Estimates from a network trained on simulations

We ran an ML model of the study of a defect (r2SCAN+rVV10, against HSE06's band edges) on the Fe_Ge defect in monoclinic GeS2 (P2_1/c, no. 14) (remark: further charges may be stable) and found that its defect formation energy for a midgap Fermi level, minimized over the allowed atomic chemical potentials is 1.10 eV.
When the In0.0625Al0.5Ga0.4375As0.1875Sb0.8125/CdSe heterojunction, pseudomorphic on ZnTe(001) is calculated with ML-HSE06 + SOC (remark: this method failed a lab check), the E_v(In0.0625Al0.5Ga0.4375As0.1875Sb0.8125) - E_v(CdSe) is 1.20 eV.
When Ba16Ca2Mn8Zn10O37 (P-1) (at 300 K) is calculated with ML-r2SCAN+U, the monoisotopic lattice thermal conductivity is 1.72 W/m-K.
We ran ML-r2SCAN on rhombohedral BiGa(BO3)2 (R-3, no. 148) and found that its bulk modulus K is 167 GPa.